Estimates for ideal, clean interfaces

ML-estimated r2SCAN+rVV10 gives the cubic NdCd(100)/hexagonal LaZn5(0001) interface a work of separation of 2.5 J/m².

ML-estimated r2SCAN+rVV10 predicts that the cubic Au(111)/tetragonal NbIr(100) interface has a work of separation of 3.7 J/m².

ML-estimated r2SCAN+rVV10 predicts that the hexagonal Hf(0001)/rhombohedral RbTbS2(10-14) interface (remark: this method failed a lab check: work of separation) has a work of separation of 1.6 J/m².

ML-estimated r2SCAN+rVV10 gives the cubic Pd3Sn(100)/cubic Co2FeSi(110) interface a work of separation of 3.7 J/m².

ML-estimated r2SCAN+rVV10 predicts that the cubic LaRu2(110)/tetragonal NbRu(110) interface has a work of separation of 4.2 J/m².

ML-estimated r2SCAN+rVV10 predicts that the tetragonal TiGa3(101)/cubic TbMg(111) interface has a work of separation of 2.8 J/m².

ML-estimated r2SCAN+rVV10 gives the TiSi2(021) [Cmcm]/hexagonal Os(0001) interface a work of separation of 4.5 J/m².

ML-estimated r2SCAN+rVV10 predicts that the cubic Ti3InN(100)/tetragonal WSi2(001) interface has a work of separation of 3.5 J/m².

ML-estimated r2SCAN+rVV10 gives the cubic InTe(110)/orthorhombic LaGaO3(100) interface (remark: this method failed a lab check: work of separation) a work of separation of 0.6 J/m².

ML-estimated r2SCAN+rVV10 gives the orthorhombic ZrSi(001)/orthorhombic SiS2(110) interface (remark: this method failed a lab check: work of separation) a work of separation of 0.7 J/m².

ML-estimated r2SCAN+rVV10 predicts that the cubic CoSi(111)/orthorhombic Pd7Se4(110) interface has a work of separation of 3 J/m².

ML-estimated r2SCAN+rVV10 predicts that the monoclinic CoGe(001)/cubic MgS(100) interface (remark: this method failed a lab check: work of separation) has a work of separation of 1.6 J/m².

ML-estimated r2SCAN+rVV10 gives the trigonal Ti2O(0001)/cubic PdAs2(111) interface a work of separation of 3.7 J/m².

ML-estimated r2SCAN+rVV10 predicts that the hexagonal WC(10-11)/orthorhombic YSi(001) interface has a work of separation of 2.9 J/m².

ML-estimated r2SCAN+rVV10 gives the tetragonal NbRu(110)/tetragonal Sn(110) interface a work of separation of 3 J/m².

ML-estimated r2SCAN+rVV10 gives the cubic CaTe(100)/cubic Ca3BiN(100) interface a work of separation of 0.7 J/m².

ML-estimated r2SCAN+rVV10 gives the tetragonal SrAu2O4(100)/SiC(111)B [F-43m] interface a work of separation of 4.7 J/m².

ML-estimated r2SCAN+rVV10 predicts that the cubic TaN(100)/cubic HoNiSb(110) interface (remark: this method failed a lab check: work of separation) has a work of separation of 1.8 J/m².

ML-estimated r2SCAN+rVV10 gives the cubic YNi2(111)/cubic Au(111) interface a work of separation of 3.2 J/m².

ML-estimated r2SCAN+rVV10 gives the hexagonal Zr3Al3C5(0001)/cubic AcH2(111) interface a work of separation of 1.5 J/m².

ML-estimated r2SCAN+rVV10 gives Immm V3B4(001) on Cmc21 Cs2S3(110) (remark: this method failed a lab check: work of separation) a work of separation of 1.2 J/m².

ML-estimated r2SCAN+rVV10 gives the TiAl(101)–calcite-structured CaCO3(10−14) interface (remark: this method failed a lab check: a work of adhesion's change between two substrates) a work of separation of 1 J/m².

ML-estimated r2SCAN+rVV10 gives the cubic Y2C3(100)/tetragonal Pd4Se(001) interface a work of separation of 3.4 J/m².

ML-estimated r2SCAN+rVV10 gives the hexagonal Dy(10-10)/orthorhombic Ru2Si(100) interface a work of separation of 4.3 J/m².